Surrogate-model predictions

Crystal & Functional & Remark & Result \\
\hline
Ce(111) on O-ended PtCoO2(0001) (delafossite structure) & estimated r²SCAN+rVV10 & this method has passed no lab check, and failed one on pairs that react & ideal work of separation (W$_{sep}$) 5 J/m² \\
InAs(110)/NdAlO$_{3}$(11$\bar{2}$0) junction & estimated r²SCAN+rVV10 & - & separation work 0.8 J/m² \\